A fitted model's guesses for possibly hypothetical materials (not first-principles results).

the NaxAg1−xNbO3 (x = 0.5)–SrHfO3 heterointerface on a (001) Ca0.5Pb0.5Zr0.5Sn0.5O3 substrate was studied in an ML model of a dielectric-dependent hybrid + spin-orbit coupling (remark: this method failed a lab check), where its valence band step from SrHfO3 to Na0.5Ag0.5NbO3 equals 1.08 eV.